Estimated by a model fitted to DFT

With ML-HSE06, we obtain for As on N's site next to Mg on Al's site in wurtzite AlN in P63mc a pair binding energy (isolated defects minus complex) for (As_{N}–Mg_{Al})[-] formed from As_{N}[0] + Mg_{Al}[-] of -0.12 eV.
With ML-HSE06, we obtain for a C–Mo defect pair (C_{Ga}–Mo_{Ga}) in gallium nitride (GaN) (remark: shallow levels aren't counted) a (3+/2+) CTL above the VBM of 1.22 eV.
With ML-predicted HSE06, we obtain for a Sc–Na defect pair (Sc_{Ga}–Na_{i}) in gallium arsenide (GaAs) a pair binding energy (isolated defects minus complex) for (Sc_{Ga}–Na_{i})[+] formed from Sc_{Ga}[0] + Na_{i}[+] of 0.1 eV.
With ML-HSE06, we obtain for a B–Na defect pair (B_{Si}–Na_{Si}) in low quartz (SiO2) a pair binding energy (isolated defects minus complex) for (B_{Si}–Na_{Si})[0] formed from B_{Si}[0] + Na_{Si}[0] of 2.49 eV.
Calculations on interstitial Cl (Cl_{i}) diffusion in yttrium aluminum oxide (Y3Al5O12) in Ia-3d, no. 230 (garnet, q = +3) with ML-r²SCAN yield a migration barrier of 1.55 eV.
With estimated HSE06, we obtain for a Ti–Cl defect pair (Ti_{Mg}–Cl_{i}) in magnesium oxide (MgO) (remark: shallow levels aren't counted) a (2+/+) CTL above the VBM of 2.65 eV.
Calculations on an In–K defect pair (In_{Al}–K_{Al}) in rhombohedral LaAlO3 with estimated HSE06 yield a pair binding energy (isolated defects minus complex) for (In_{Al}–K_{Al})[2-] formed from In_{Al}[0] + K_{Al}[2-] of -0.02 eV.
Calculations on a Ca–Te defect pair (Ca_{Hf}–Te_{O}) in ferroelectric orthorhombic HfO2 with ML-HSE06 (remark: shallow levels aren't counted) yield a (2+/0) CTL above the VBM of 1.69 eV.